Task: estimate the ML-r2SCAN+rVV10 with HSE06 band edges result for the HfN(100) [Fm-3m]/BaSrTi2O6(100) [I4mm] [perovskite (110)] contact (remark: this method failed a lab check).
Answer: electron injection barrier 0.06 eV

Task: estimate the ML-r2SCAN+rVV10 with HSE06 band edges result for the ZnAs(100) [Pbca]/BaSiN2(010) [Cmce] heterointerface.
Answer: VBO (film relative to the substrate) -0.40 eV

Task: estimate the ML-DFT-r2SCAN result for (H3O)2RbGaF6 (Pa-3, #205) (remark: without LO-TO splitting).
Answer: highest-frequency Γ mode without LO–TO splitting 3179 cm⁻¹

Q: What does ML-r2SCAN+rVV10 give for the TaRhS4 homobilayer (remark: this method failed a lab check)?
A: The reversible work of separation per unit interface area is 0.332 J/m2.

Task: estimate the ML-DFT-r2SCAN result for ScAl3Zr4O12 (R3, #146).
Answer: ΔH_f -3.38 eV/atom

Q: What does ML-DFT-r2SCAN give for Cu2InBS4 (I-4, #82)?
A: The electronic part of the relative permittivity (ε_el) is 7.78.

Q: What does ML-r2SCAN+rVV10 give for amorphous Sb12Si6Te60S22 (remark: a learned potential made the glass)?
A: The volumetric mass density is 4.97 g/cm^3.

Q: What does ML-r2SCAN+rVV10 give for the HgBr2 homobilayer (remark: this method failed a lab check)?
A: The reversible work of separation per unit interface area is 0.234 J/m2.